Rough figures, taken from calculations and perturbed at random.

As for Ima2 Ca₂Ga₂O₅ (010) grown on P3₂21 SiO₂ (101̄0), the conduction offset (film less substrate) with approximate r2SCAN+rVV10 with HSE06 band edges comes out at about -2.03 eV.
Using approximate r2SCAN+rVV10 with HSE06 band edges, we find that the conduction offset (film less substrate) for I4₁/a SrWO₄ (001) grown on P4/nmm BiOF (001) is about 1.28 eV.
With exchange and correlation described by approximate r2SCAN+rVV10 with HSE06 band edges, the conduction offset (film less substrate) for F4̄3m GaSb (110) grown on I4₁/amd ZrSiO₄ (100) is about -1.7 eV.
Approximate r2SCAN+rVV10 with HSE06 band edges | R3̄c LaAlO₃ (011̄2) grown on Fm3̄m PbTe (100) | conduction offset (film less substrate) | 2.49 eV
This section concerns I-42d CuInS2(103) on Pnma Cs2S(100), whose conduction offset (film less substrate) in approximate r2SCAN+rVV10 with HSE06 band edges is -1.82 eV.
